Neural-network predictions for possibly hypothetical materials.

ML-r2SCAN run on CsMgI3 in P63/mmc, (10-10) surface finished: ionization potential (IP) = 5.53 eV
ML-r2SCAN run on strontium pyroantimonate in Fd-3m, (211) face finished: ionization potential (IP) = 5.18 eV
ML-r2SCAN run on rubidium chloride in Fm-3m, (100) face finished: ionization potential (IP) = 6.42 eV
ML-r2SCAN+rVV10 run on Sr3Al2O6 in I4/mmm, (110) surface finished: ionization potential (IP) = 4.80 eV